{"compound": "CaCu2F6", "space_group": "C2/m, monoclinic", "method": "ML-r2SCAN shifted to the HSE06 gap", "Δn(λ → ∞)": 0.084}
{"compound": "Cs2Sc2TiS6", "space_group": "C2/m, monoclinic", "method": "ML-r2SCAN shifted to the HSE06 gap", "Δn(λ → ∞)": 0.248}
{"compound": "Rb2Na10At9Cl3", "space_group": "P212121, orthorhombic", "method": "ML-r2SCAN+rVV10 shifted to the HSE06 gap", "Δn(λ → ∞)": 0.0050}
{"compound": "CrSbSe3", "space_group": "Pnma", "method": "ML-r2SCAN+rVV10 shifted to the HSE06 gap", "Δn(λ → ∞)": 0.161}